Values estimated by a neural network:

Formula	Method	Remark	Unrelaxed work of separation [J/m²]
Hf3Zr on amorphous ZrO2 with 4.5 O/nm² between them	ML-r2SCAN meta-GGA	a learned potential made the glass	3.9
crystalline Sc3Al/amorphous Al2O3 stack	ML-r2SCAN meta-GGA	a learned potential made the glass	4.2
BeIr on amorphous ZrO2	ML-r2SCAN meta-GGA	a learned potential made the glass	3.2
LuPt on amorphous SiO2	ML-r2SCAN meta-GGA	a learned potential made the glass	1.7
Pd/amorphous HfO2 stack	ML-r2SCAN meta-GGA	a learned potential made the glass	1.3
Pd3Ti on amorphous ZrO2	ML-r2SCAN meta-GGA	a learned potential made the glass	2.0
La3Sb/amorphous Al2O3 stack	ML-r2SCAN meta-GGA	a learned potential made the glass	2.7
Ru3Os/amorphous SiO2 stack	ML-r2SCAN meta-GGA	a learned potential made the glass	0.9
PtTa/amorphous ZrO2 stack, interfacial oxygen 2 nm⁻²	ML-r2SCAN meta-GGA	a learned potential made the glass	3.7
Ru3Ta/amorphous ZrO2 stack, interfacial oxygen 7 nm⁻²	ML-r2SCAN meta-GGA	a learned potential made the glass	2.8
Sb3Pd on amorphous HfO2 with 7 O/nm² between them	ML-r2SCAN meta-GGA	a learned potential made the glass	2.4
La3Au on amorphous HfSiO4	ML-r2SCAN meta-GGA	a learned potential made the glass	2.7